Estimates, from a fitted model

# ML-estimated characteristic Debye temperature [K]; ML-estimated formation energy [eV/atom]; ML-estimated thermal conductivity [W/(m K)]; ML-estimated incompressibility [GPa]; ML-estimated melting point [K]
Sr2CoSeO6: 401 -2.13 2.33 130 1600
CaPPt: 291 -1.17 4.32 108 1700
Ce3Rh: 130 -0.47 1.26 34.8 880
Al2PdYb: 282 -0.77 24.2 95 1400
Mg3Al2Si3Se12: 255 -1.01 1.13 43.6 1200
Ge2S25Ti6Tl3Y3: 254 -1.26 0.78 36.4 1200
InBiTe: 143 -0.26 1.08 27.7 780
V0.51Nb0.49: 297 -0.05 25.5 156 2200
W0.74Mo0.26B2: 629 -0.34 43.5 325 2500
ScZr3As5: 349 -1.23 5.5 110 2000
AgS3ScZn: 282 -1.25 1.11 69 1400
Fe2CuSe0.15S2.85: 289 -0.51 6.5 58 1200
HoAlCu2: 295 -0.41 29.6 97 1300
K9BaFe2As5: 180 -0.53 1.02 21.2 1000
Fe6Te11 (space group P-1): 345 -0.18 3.21 87 1300
ErZn2Sb2: 226 -0.50 7.6 57 1200
NdSbSe: 243 -1.56 9.2 69 1800
NiSb6Os: 242 -0.18 3.24 91 1100
MgB: 748 -0.17 93 94 1500
MoGa6: 251 -0.13 11.1 83 860
Ce3Y4Ge4: 261 -0.86 1.86 63 2000
Mn2Zn5Fe4As4O5: 288 -0.95 3.12 91 1300
Li0.88Nb3O0.4Sb3.6: 268 -0.58 3.77 102 1600
TiCu2Bi2Ge2S4: 244 -0.50 1.05 57 970